Estimated by a model fitted to DFT

{"compound": "cubic Ge (110)/orthorhombic Na2S5 (110) interface", "method": "ML-r2SCAN+rVV10", "ideal work of separation (W_sep) [J/m^2]": 0.72}
{"compound": "tetragonal TaMoN (001)/trigonal SrMg2N2 (0001) interface", "method": "ML-r2SCAN+rVV10", "remark": "this method failed a lab check: work of separation", "ideal work of separation (W_sep) [J/m^2]": 1.56}
{"compound": "Pm-3m VIr3(110) on Pm-3m CsBr(110)", "method": "ML-r2SCAN+rVV10", "remark": "this method failed a lab check: work of separation", "ideal work of separation (W_sep) [J/m^2]": 0.68}
{"compound": "tetragonal Pt2Si (112)/cubic SnF3 (111) interface", "method": "ML-r2SCAN+rVV10", "remark": "this method failed a lab check: work of separation", "ideal work of separation (W_sep) [J/m^2]": 0.7}